| Crystal | Symmetry | Method | Result |
|---|---|---|---|
| Na$_3$In$_4$AgTe$_2$Se$_6$ | R3 | ML-r²SCAN+rVV10 | hole effective mass 1.42 m0 |
| C$_4$H$_6$ZnO$_5$ | Pmn2$_1$ | ML-r²SCAN+rVV10 | hole effective mass 5.6 m0 |
| C$_{12}$H$_{10}$CaN$_8$ | P$\bar{1}$ | ML-r²SCAN+rVV10 | hole effective mass 11.2 m0 |
| NaLi$_{15}$ZnP$_6$ | R$\bar{3}$m | ML-r²SCAN+rVV10 | hole effective mass 0.68 m0 |
| Er$_2$Te$_4$O$_{11}$ | C2/c | ML-r²SCAN | hole effective mass 2.24 m0 |
| Ti$_6$MnZn$_4$Cd$_2$WO$_{24}$ | Cmmm | ML-r²SCAN | hole effective mass 3.14 m0 |
| Mn2CdSiAg2Te4Se2 | I-4m2 | ML-r²SCAN+rVV10 | hole effective mass 0.87 m0 |
| Li$_2$PuCl$_6$ | P4$_2$/mnm | ML-r²SCAN | hole effective mass 3.6 m0 |
| LiBa$_2$InTe$_3$ | P$\bar{3}$m1 | ML-r²SCAN+rVV10 | hole effective mass 0.89 m0 |
| InCeSe$_4$ | P2/m | ML-r²SCAN+rVV10 | hole effective mass 1.29 m0 |
| La2AsTeF | I-4m2 | ML-r²SCAN | hole effective mass 0.64 m0 |
| C7H8N2 | I-4 | ML-r²SCAN+rVV10 | hole effective mass 6.6 m0 |
| HgC$_4$N$_3$H$_5$F$_2$ | P2$_1$/m | ML-r²SCAN+rVV10 | hole effective mass 1.82 m0 |
| Sr$_8$Al$_4$In$_3$GaS$_{20}$ | P2/c | ML-r²SCAN+rVV10 | hole effective mass 3.9 m0 |
| FrCsK2Fe2F12 | P3m1 | ML-r²SCAN | hole effective mass 22.3 m0 |
| Rb$_4$Ag$_2$SbPbBr$_{11}$ | C2/c | ML-r²SCAN+rVV10 | hole effective mass 0.42 m0 |
| CrAsS$_3$ | C2/m | ML-r²SCAN+rVV10 | hole effective mass 1.46 m0 |
| manganese(II) selenate | Cmcm | ML-r²SCAN+U | hole effective mass 4.3 m0 |
| KAcFeO$_3$ | C2 | ML-r²SCAN | hole effective mass 5.7 m0 |
| RbIr$_2$Te$_3$ | P$\bar{3}$m1 | ML-r²SCAN+rVV10 | hole effective mass 0.93 m0 |
| KBi(C$_2$O$_4$)$_2$·5H$_2$O | Fdd2 | ML-r²SCAN+rVV10 | hole effective mass 4.3 m0 |
| CsBiCaSe3 | P21/m | ML-r²SCAN+rVV10 | hole effective mass 1.71 m0 |
| Ca$_6$Ga$_4$AgTeO$_{16}$ | I4/mmm | an ML model of a calculation of effective masses (r²SCAN on HSE06's structure, without spin-orbit coupling) | direction-averaged hole mass 2.31 m0 |
| Cs3Hg2SnBi | P21/m | ML-r²SCAN | hole effective mass 0.99 m0 |